Approximate values from a learned model for known or invented materials (not first-principles results)

| Formula | Symmetry | System | Method | Remark | Result |
|---|---|---|---|---|---|
| a-Si-Al-O-N (cation ratio Si:Al = 75:25, N/(N+O) = 0.4) | - | - | ML-r2SCAN+rVV10 | a learned potential made the glass | Young's modulus 153 GPa |
| ZnF6 | P-1 | - | ML-r2SCAN+rVV10 | - | hole mass 4.7 m_e |
| (010)-oriented orthorhombic osmium tetrachloride surface | Pbca | from the bulk band edges | ML-HSE06 | - | ionization energy 7.47 eV |
| amorphous Al70Ti22As8 oxide | - | - | ML-HSE06 | a learned potential made the glass | predicted gap with tail states 4.45 eV |
| ML HfSe2 supported on Re (0001) | - | - | ML-r2SCAN+rVV10 with HSE06 band edges | this method failed a lab check | electron barrier 0.21 eV |
| (011)-oriented orthorhombic NiFe2Te2 surface | Ibam | - | ML-r2SCAN+rVV10 | - | work function 4.64 eV |
| triclinic Co2Bi3SbCl12F4 | P-1 | - | ML-r2SCAN+U and HSE06 | - | static permittivity 15.2 |
| (100)-oriented monoclinic K3GaS3 surface | P21/c | - | ML-r²SCAN | - | ionization energy 4.11 eV |